# Estimates from a network trained on simulations for real and hypothetical materials (not first-principles results)

interface between divanadium hydride and c-BN(001)
functional: ML-r2SCAN with HSE06 band edges
remark: this method failed a lab check
φBn: 3.00 eV

amorphous Si53Y47 oxynitride with 34% N
functional: an ML model of a learned potential
ρ: 4.05 g/cm3

P63mc AlN(10-10) on P-31m SrSb2O6(10-12)
functional: ML-r2SCAN+rVV10 with HSE06 band edges
ΔEv (AlN relative to SrSb₂O₆): 1.96 eV

Y₂Ni₂Si (space group R3̄m), (0001) surface
functional: an ML model of the study of adsorption in HSE06 (starting from r2SCAN's structures)
hybrid-DFT (HSE06) adsorption energy for *S: -3.34 eV

Ir₃Ge₂Te (space group P2₁/c)
functional: ML-DFT-r2SCAN
bulk modulus B: 171 GPa

rock-salt neodymium antimonide (100)/tetragonal InGaSb₂(100) [zincblende (110)] stack
functional: ML-r2SCAN+rVV10
remark: this method failed a lab check
work of separation W_sep: 0.66 J/m²

1L phosphorene/PdBi₂ interface
functional: ML-r2SCAN+rVV10 with HSE06 band edges
remark: this method failed a lab check
φBn: 0.33 eV

monolayer MoS2 on In(001)
functional: ML-r2SCAN+rVV10
work of adhesion W_adh for rigid separation: 0.43 J/m²

Be₃V₂Ag₃AsO₁₂ (space group P1̄), 300 K
functional: ML-DFT-r2SCAN
phonon thermal conductivity of the isotopically pure crystal: 1.52 W/m-K

NaBa3SbO6 (space group R-3c)
functional: ML-r2SCAN+rVV10
effective mass of a hole (m*h): 4.3 mₑ

Sc₂RhAs₂ (space group P6₃/mmc)
functional: ML-r2SCAN+rVV10
bare plasma frequency ωpl: 3.39 eV

tetragonal tin(110)/trigonal CaCd₂Sb₂(011̄1) stack, coincidence cell 4
functional: ML-r2SCAN+rVV10 with HSE06 band edges
remark: this method failed a lab check
φBn: 0.73 eV

Ca(001) on BaF2(110) (fluorite structure)
functional: ML-r2SCAN+rVV10
remark: this method failed a lab check
work of separation W_sep: 0.58 J/m²

AlHfO4 (space group I41md), at 300 K
functional: ML-DFT-r2SCAN
phonon thermal conductivity of the isotopically pure crystal: 9.1 W/m-K

SrIn₃P₃N₆ (space group P2₁3), vacancy-mediated In self-diffusion, ion charge: 3, path: the easiest
functional: ML-r2SCAN on a learned potential's paths
migration barrier: 0.83 eV

film of a-Al₀.₅Zr₀.₅O₁.₅N₀.₁₇ on gallium nitride
functional: ML-r2SCAN with hybrid band edges
remark: a learned potential made the glass; this method failed a lab check
ΔEc (Al₀.₅Zr₀.₅O₁.₅N₀.₁₇ relative to GaN): 1.63 eV

amorphous (Nb₂O₅)₀.₅₁(La₂O₃)₀.₃₈(Ta₂O₅)₀.₁₁
functional: ML-DFT-r2SCAN
remark: a learned potential made the glass
ε(0): 22.1

interface between dicalcium nitride and AlGaN₂(0001)
functional: ML-DFT-r2SCAN
interfacial energy γ: 0.86 J/m²

LiPbAt3 (space group P3m1)
functional: ML-r2SCAN+rVV10
electron effective mass: 0.31 mₑ

Cu3Au(111) on YF3(111) (β-YF3 structure)
functional: ML-r2SCAN+rVV10
remark: this method failed a lab check
work of separation W_sep: 0.53 J/m²

Mg₂Hf₃O₈ (space group P4₃32)
functional: ML-r2SCAN and HSE06
low-frequency dielectric constant: 11.6

P63/mmc Cd(0001) on I222 Ag2BaSnSe4(010)
functional: ML-r2SCAN+rVV10 with HSE06 band edges
remark: this method failed a lab check
φBn: 0.35 eV

amorphous (TeO₂)₀.₈₅₇(Ta₂O₅)₀.₁₄₃
functional: ML-DFT-r2SCAN
remark: a learned potential made the glass
ε(0): 23.4

La₂Rh₂AsPO₂ (space group P4mm)
functional: ML-DFT-r2SCAN
heat of formation: -2.21 eV per atom

Th₂Ru₂In (space group Cmc2₁)
functional: ML-DFT-r2SCAN
estimated electronic band gap: 0.00 eV

Cd₄Fe₁₈Hg₈Te₃₉ (space group I4̄3m), Te monovacancy
functional: ML-DD-RSH-CAM
remark: further charges may be stable
charge-state transition level (0/-) referenced to the VBM: 1.05 eV

Mn₃InN (space group Pm3̄m), (111) surface
functional: ML-DFT-r2SCAN
γ_surf: 1.30 J/m²

NaB₃As (space group P3̄m1)
functional: ML-DFT-r2SCAN
Tr(κL)/3 of the isotopically pure material at 300 K (BTE, r2SCAN functional): 14.5 W/m-K

Ca₂LaMgTe₄ (space group P2/m)
functional: ML-r2SCAN+rVV10
heat of formation: -1.62 eV per atom

Ti₁₅Ga₅Rh₆C₁₂ (space group P6₃/mmc)
functional: ML-DFT-r2SCAN
heat of formation: -0.85 eV per atom

R-3c Cr2O3(01-12) on P63mc AlN(11-20)
functional: ML-r2SCAN+rVV10 with HSE06 band edges
ΔEv (Cr₂O₃ relative to AlN): 0.02 eV

P21/c MoO2(10-1) on P63/mmc Hf2S(0001), fit 2
functional: ML-r2SCAN+rVV10
remark: this method failed a lab check
work of separation W_sep: 4.46 J/m²